Estimates, from a fitted model

# ML-estimated bulk modulus [GPa]; ML-estimated atomic volume [Å³]; ML-estimated formation energy [eV/atom]; ML-estimated point of fusion [K]; ML-estimated highest zone-centre phonon frequency [cm⁻¹]
Ca<sub>3</sub>Sb<sub>1.8</sub>Bi<sub>0.2</sub> is 40 31.4 -1.12 1660 229
GdO<sub>2</sub> (Fm-3m) is 170 12.98 -3.21 2364 569
CsV<sub>3</sub>Se<sub>6</sub> is 26 25.0 -0.94 1237 338
BaCl<sub>1.84</sub>Br<sub>0.16</sub> (Fm-3m) is 32 30.9 -2.95 1164 189
ILi3O5 is 67 10.25 -1.51 1070 765
Na0.15Li3.85AlSbO6 is 110 9.03 -2.43 1554 744
LiBrO3 is 30 13.27 -0.74 567 823
SrGeN<sub>2</sub> is 120 14.65 -0.79 1807 826